Task: estimate the ML-r2SCAN result for Hf3Sn3Mo3W4 (space group C2/m).
Answer: interband contribution to ε_2 at 0.75 eV 36.7

Task: estimate the ML-r2SCAN result for W2RuN (tungsten ruthenium nitride) (space group No. 160).
Answer: interband contribution to ε_2 at 0.75 eV 39.1

Q: What does ML-r2SCAN give for Sc4PbBiSe2 (space group P2/m)?
A: The interband contribution to ε_2 at 0.75 eV is 12.7.

Task: estimate the ML-r2SCAN result for CaGa6Cu2 intermetallic (space group No. 123).
Answer: interband contribution to ε_2 at 0.75 eV 76